## KAsS (space group #14), Va_S
ML-DD-RSH-CAM results
remark: further charges may be stable
(+1/0) CTL above the VBM: 0.94 eV

## gallium antimonide (space group #216), Si_Ga
ML-r²SCAN+rVV10 with HSE06 band edges results
remark: further charges may be stable
(+1/0) CTL above the VBM: 0.88 eV